Surrogate-model predictions

Task: estimate the ML-estimated HSE06 result for diffusion of the Bi_Si-V_Si complex in 4H-carborundum in P63mc, no. 186 (2+ charge state).
Answer: migration barrier 6.78 eV

Task: estimate the ML-HSE06 result for In_i diffusion in polar orthorhombic hafnium dioxide in Pca21, no. 29 (3+ charge state).
Answer: migration barrier 2.21 eV

Task: estimate the ML-estimated HSE06 result for W migration by the interstitial mechanism in Si2N2O in Cmc21 (orthorhombic, charge +1).
Answer: migration barrier 0.79 eV

Q: What does ML-predicted r2SCAN give for diffusion of the Te_O-V_O complex in wurtzite beryllium monoxide in P63mc, no. 186 (neutral charge state)?
A: The migration barrier is 5.55 eV.